Estimates from a network trained on simulations for possibly hypothetical materials (not first-principles results):

Q: What does ML-r2SCAN+U give for ordered AgIn0.5Al0.5O2 in #164 (at T = 300 K)?
A: The lattice thermal conductivity along the c axis is 19.2 W/(m K).

Task: estimate the ML-r2SCAN+rVV10 with HSE06 band edges result for Ibam Ba2ZnSb2(010) on Pcca BiGaO3(010).
Answer: electron barrier from BiGaO3 into Ba2ZnSb2 0.34 eV

Task: estimate the ML-r2SCAN result for Sn2PtRuNb2 in #122.
Answer: me*[001] 0.53 m0

Task: estimate the ML-r2SCAN result for Pd3Cd2Ca in #191.
Answer: B 93 GPa

Q: What does ML-r2SCAN+rVV10 shifted to the HSE06 gap give for Al2BaSb2O7 in #155?
A: The Abbe number is 26.7.

Q: What does ML-r2SCAN+rVV10 shifted to the HSE06 gap give for GdLiNa2I6 in #5?
A: The predicted onset–gap separation (E_onset − E_gap) is 0.155 eV.

Q: What does ML-r2SCAN give for Zn3CuBa4Si19 in #161?
A: The R(650 nm) is 43.9 %.

Q: What does ML-HSE06 give for C12H12CoN8 in #14?
A: The n_max − n_min is 0.274.

Task: estimate the ML-r2SCAN result for Zr4Ga in I4/mmm.
Answer: R(450 nm) 52.9 %

Task: estimate the ML-r2SCAN+rVV10 result for MoC(10−11) with a Nb(110) overlayer (remark: this method failed a lab check).
Answer: Young–Dupré contact angle 38 deg

Task: estimate the ML-r2SCAN with HSE06 band edges result for nitrogen at the oxygen position in Cs4CO4 in #36 (in the growth limit that most favours this defect) (remark: further charges may be stable).
Answer: formation energy at the VBM for charge state +1 1.37 eV

Q: What does ML-r2SCAN give for ZrLiRbS3 in #11?
A: The B is 34 GPa.